# Properties predicted by machine learning for possibly hypothetical materials (not first-principles results)

[ML-r²SCAN] InGeF₅ (space group No. 71): electron effective mass = 0.7 m_e
[ML-r2SCAN+rVV10] LaCr₆Bi₃O₂₄ (lanthanum chromium bismuth oxide) (space group No. 14): electron effective mass = 4 m_e
[ML-r2SCAN+rVV10] Cs₃Sc₃ZrS₈ (cesium scandium zirconium sulfide) (space group No. 166): electron effective mass = 0.7 m_e
[ML-r²SCAN] Gd₂₄Ga₇AlO₄₈ (gadolinium gallium aluminum oxide) (space group No. 8): electron effective mass = 0.6 m_e
[ML-r2SCAN+rVV10] K₄P₂₁I (space group No. 63): electron effective mass = 1.0 m_e
[ML-r2SCAN, without spin-orbit coupling, over all directions] Na₂MgSiSe₄ (space group No. 15): electron effective mass = 0.4 m_e
[ML-r2SCAN+rVV10] KSrPS4 (space group Pnma): electron effective mass = 0.8 m_e
[ML-r2SCAN+rVV10] K₂Ag₂GeSe₄ (space group No. 70): electron effective mass = 0.3 m_e
[ML-r2SCAN+rVV10] KTl2ScBr6 (space group R-3): electron effective mass = 5 m_e
[ML-r2SCAN+rVV10] BaLa₂Te₅ (barium lanthanum telluride) (space group No. 140): electron effective mass = 0.5 m_e
[ML-r²SCAN] Rb₂PbIn₂O₆ (rubidium lead indium oxide) (space group No. 12): electron effective mass = 0.4 m_e
[ML-r2SCAN+rVV10] C₁₀H₈Cl₂CuO₂ (space group No. 2): electron effective mass = 19 m_e